# Predictions of a model fitted to DFT for known or invented materials

palladium monosilicide/4H-SiC(000-1) stack; ML-r2SCAN with HSE06 band edges (remark: this method failed a lab check); Ec − EF at the interface: 1.70 eV
bilayer NbOsS4; ML-r2SCAN+rVV10 (remark: this method failed a lab check); separation work: 0.370 J m⁻²
MgZnSeS (space group R3m), neutral S vacancy, S-rich; ML-r²SCAN; E_form: 4.46 eV
Sr3Ga3TaHf2O14 (space group P321, #150); ML-r2SCANh; low-frequency dielectric constant: 18.3